Gd₃Al₂(101) surface (P4₂/mnm) by ML-PBEsol → surface energy per unit area 1.2 J/m^2
AgSn₃Te₄(301) surface (I4/mmm) by ML-r2SCAN → surface energy per unit area 0.3 J/m^2
Ra₂PoO₄(110) surface (I4/mmm) by ML-r2SCAN → surface energy per unit area 0.4 J/m^2
AuAl₁₅O₃₂(001) surface (I4̄2m) by ML-r2SCAN → surface energy per unit area 1.3 J/m^2
Mg₃FeO₄(011) surface (Pbcm) by ML-r2SCAN → surface energy per unit area 1.1 J/m^2
Rh₃Cu(100) surface (C2/m) by ML-r2SCAN → surface energy per unit area 2.4 J/m^2
K5SnAs3 (P21/c), (12-1) surface by ML-r2SCAN → surface energy per unit area 0.3 J/m^2
GeTa₃₅N₁₈(010) surface (Cm) by ML-r2SCAN → surface energy per unit area 3.0 J/m^2
Nb₅Co₄P₄(110) surface (I4/m) by ML-r2SCAN → surface energy per unit area 2.3 J/m^2
murdochite-type Cu₆PbO₈(111) surface by ML-r2SCAN → surface energy per unit area 0.8 J/m^2
Y2Hf3ZnSe3 (P4mm), (001) surface by ML-r2SCAN → surface energy per unit area 0.5 J/m^2
Hf3FeN (Cmcm), (011) surface by ML-r2SCAN → surface energy per unit area 2.2 J/m^2
Ba2SnO4 (I4/mmm), (110) surface by ML-r2SCAN → surface energy per unit area 1.0 J/m^2
FeB₃₁N₃₂(010) surface (Imm2) by ML-r2SCAN → surface energy per unit area 0.5 J/m^2
vanadium disilicide(101̄1) surface (P6₄22) by ML-r2SCAN → surface energy per unit area 2.2 J/m^2
Th₅N₄H₈(210) surface (P1̄) by ML-r2SCAN → surface energy per unit area 0.9 J/m^2
HgGeF₅(021̄) surface (P1̄) by ML-r2SCAN+rVV10 → surface energy per unit area 0.3 J/m^2
platinum diboride(102) surface (Pbcn) by ML-r2SCAN → surface energy per unit area 1.5 J/m^2
YAl₂Ga₂(001) surface (I4/mmm) by ML-r2SCAN → surface energy per unit area 1.0 J/m^2
Cu2MgGeSeS3 (Cm), (111) surface by ML-r2SCAN → surface energy per unit area 0.6 J/m^2
SrCaNp₃Au₁₀(022̄1) surface (R3) by ML-r2SCAN → surface energy per unit area 0.9 J/m^2
TiVSiC (P-3m1), (0001) surface by ML-r2SCAN → surface energy per unit area 2.7 J/m^2
Sr4Cu (Cmce), (010) surface by ML-r2SCAN → surface energy per unit area 0.3 J/m^2
ordered NiTe₀.₅S₀.₅(310) surface (Cmc2₁) by ML-r2SCAN → surface energy per unit area 0.4 J/m^2